Approximate values: calculated results with some random noise added.

The approximate r²SCAN functional places the segregation energy per defect for the Ru(11-23) GB with S_Ru at the compressed site at about -2.60 eV.
Method: approximate r²SCAN; property: segregation energy per defect; structure: the Σ11(113) Cu GB in a 2-fold simulation cell with solute C inserted into interstitial void 1; value: about -0.9 eV.
For F in an interfacial interstitial site of the Ge-on-Si(111) heterostructure (1.95 x 10^14 cm^-2) (remark: another sort of site lies lower), the segregation energy (from the interior of Ge) expected from approximate HSE is about -0.08 eV.
The entry for N solute in Cu at 500 K records the approximate r²SCAN free energy of segregation to grain boundaries as about -0.76 eV.
The approximate r2SCAN+rVV10 with HSE06 band edges value of the electron barrier from the lower sheet into the upper for ZrSeS on Mo0.25W0.75Te2 (remark: unreliable, as it has next to no gap) is -0.87 eV.
For the segregation energy per defect for the Mo Σ3(112) GB (O_i at site 2, O_Mo at the tight site, 2× cell), the approximate LDA (Quantum ESPRESSO, on a learned potential's structure) value is about -1.8 eV.
Checked the approximate dielectric-dependent hybrid + spin-orbit coupling electron barrier from the first layer into the second for the LaScO$_3$/K$_x$Ag$_{1-x}$TaO$_3$ (x = 0.5) interface, strained to K$_{0.5}$Ag$_{0.5}$TaO$_3$ (001) (remark: this method failed a lab check: barrier for electrons) and got about -2.2 eV.
Using approximate HSE, we find that the transition level above valence band (0/-1) for a substitutional O impurity at the P site in cubic GaP is about 1.5 eV.
[approximate r²SCAN] The segregation energy at the deepest site for In solute in Pd at 550 K is -0.1 eV.
When a substitutional Mg impurity at the In site next to a substitutional Zr impurity at the In site in cubic In$_2$O$_3$ is treated with approximate r²SCAN, the binding energy (positive if they attract) (Mg_In(0) + Zr_In(+1) → Mg_In–Zr_In(+1)) is about 0.2 eV.
For reference, the approximate r²SCAN metastable transition level above valence band (0/-1) for a substitutional Ca impurity at the Al site next to a substitutional Ge impurity at the Al site in wurtzite AlN is about 4.8 eV.
Our approximate HSE estimate of the transition level above valence band (-1/-2) for a substitutional P impurity at the Se site next to a substitutional P impurity at the Se site in 2H-Se$_2$W (remark: P_Se–P_Se(-1) has its parts in two layers; P_Se–P_Se(-2) has its parts in two layers) is 0.0 eV.
Q: What is the approximate HSE binding energy (positive if they attract) (F_O(+1) + F_O(+1) → F_O–F_O(+2)) for a substitutional F impurity at the O site next to a substitutional F impurity at the O site in β-Ga$_2$O$_3$? A: -0.12 eV.
